According to ML-HSE06 with spin–orbit coupling, the GaAs/In0.1875Al0.5625Ga0.25As heterojunction (substrate: InP(001)) (remark: this method failed a lab check) has a ΔE_c (In0.1875Al0.5625Ga0.25As relative to GaAs) of 0.44 eV.
According to ML-r2SCAN with HSE06 band edges, Ta2B on AlGaN2(000-1) (remark: this method failed a lab check) has a φ_Bn of 1.20 eV.
At the ML-r²SCAN level, tetragonal MoFeNi2 [I4/mmm] shows an ω_p of 4.32 eV.
According to ML-r2SCAN+rVV10, melt-quenched amorphous GeInSnOx (Ge:In:Sn = 69:22:9) (remark: a learned potential made the glass) has a mass density ρ_m of 4.90 g/cm³.
According to ML-r2SCAN+rVV10, monolayer PtS2 on CuZn(110) has an unrelaxed W_sep of 0.99 J/m^2.
At the ML-r²SCAN level, tetragonal CuAg2Ge2Si3P6 [I-42m] shows a high-frequency dielectric constant ε_∞ (r2SCAN) of 15.7.
At the ML-r²SCAN level, a neutral missing lanthanum atom (V_La) in hexagonal CaLaPd4Al2 [P-6m2] (La-rich) shows a defect formation energy of 3.78 eV.
According to an ML model of a learned potential, amorphous Sr60Ta19Ni12Si9 oxide has a ρ_mass of 4.99 g/cm³.
At the ML-r²SCAN level, amorphous SiO2/HfO2 with an oxide layer of 75% Pr and 25% Rb (remark: a learned potential made the glass; this method failed a lab check; the HfO2 is largely crystalline) shows a Vth change of -0.989 V.
According to ML-r2SCAN+rVV10, the LiCl(100) (Fm-3m)/Bi2GeO5(100) (Cmc21) interface (remark: this method failed a lab check) has a W_sep of 0.71 J/m^2.
At the ML-r2SCAN+rVV10 level, the Ti-ended 211 MAX-type Ti2SC(0001)–Na(110) interface (remark: this method failed a lab check) shows a W_sep of 1.47 J/m^2.
According to ML-HSE, magnesium replacing scandium (Mg_Sc) in rhombohedral BiSc(LaO3)2 [R-3] (remark: further charges may be stable) has an acceptor ionization energy (0/-) of 0.32 eV.
According to ML-r2SCAN+rVV10, monoclinic K3LaBi2Se6 [C2/m] has an enthalpy of formation of -1.32 eV atom⁻¹.
According to ML-r2SCAN with hybrid band edges, amorphous Zr0.9Si0.1O1.71N0.19 on a Ge substrate (remark: a learned potential made the glass; this method failed a lab check) has an electron injection barrier of 1.96 eV.
At the ML-HSE level, monoclinic InGeO [P2/m] shows an estimated band-gap energy of 0.16 eV.
At the ML-r²SCAN level, CuAu on amorphous ZrO2 (remark: a learned potential made the glass) shows a rigid work of separation of 0.83 J/m^2.